Surrogate-model predictions

* zinc-blende GaAs, Te_As-O_i complex: ML-HSE06 Fermi-level-dependent binding energy at the conduction band's bottom 0.05 eV